Formula & Method & Remark & Estimated optical gap E$_{opt}$ from Tauc extrapolation [eV] \\
\hline
amorphous Al69Te31 oxynitride with 47% N & ML-r²SCAN with HSE06's shift & a learned potential made the glass; this method failed a lab check & 3.21 \\
a-Ca$_{36}$Te$_{22}$Se$_{42}$ & ML-r²SCAN with HSE06's shift & a learned potential made the glass; this method failed a lab check & 1.76 \\
amorphous Si71Y21Al8 oxynitride with 7% N & ML-r²SCAN with HSE06's shift & a learned potential made the glass; this method failed a lab check & 5.98 \\
a-As$_{30}$Sb$_{14}$Se$_{56}$ & ML-r²SCAN with HSE06's shift & a learned potential made the glass; this method failed a lab check & 1.44 \\